A fitted model's guesses for materials that may not exist (not calculations).

[ML-PBE0] LuZn3Zr3F21 (Cmc21, no. 36) (remark: without LO-TO splitting): highest-frequency Γ mode without LO–TO splitting = 656 1/cm
[ML-r2SCAN+rVV10] SrCr6S6 (P-3, no. 147): predicted energy gap = 0.1 eV
[ML-HSE06 + spin-orbit coupling] AlAs0.875P0.125/Zn0.875Cd0.125Se heterojunction (substrate: GaAs(001)) (remark: this method failed a lab check): band offset CBM(second layer) − CBM(first layer) = -0.2 eV
[ML-r2SCAN+rVV10] Ta11W5In (P4/nmm, no. 129), (001)-oriented surface: WF = 4.1 eV
[an ML model of a dielectric-dependent hybrid + spin-orbit coupling] Ba0.5Sr0.5Sn0.25Ti0.75O3/PbHf0.5Ge0.5O3 heterojunction (substrate: PrScO3(001)) (remark: this method failed a lab check): band offset VBM(first layer) − VBM(second layer) = -0.7 eV
[ML-r2SCAN+rVV10] melt-quenched amorphous Hf0.44Al0.3La0.26Ox (remark: a learned potential made the glass): density = 7.0 g/cm^3
[an ML model of the study of a defect (r2SCAN+rVV10, against HSE06's band edges)] ScSCl (Pmmn, no. 59), substitutional zinc impurity at the scandium site (remark: further charges may be stable): ΔHf of the defect at EF = E_VBM + Eg/2 in its most favorable growth limit = 1.0 eV
[ML-r2SCAN] MnIn9As2 (C2/c, no. 15): enthalpy of formation = 0.0 eV atom⁻¹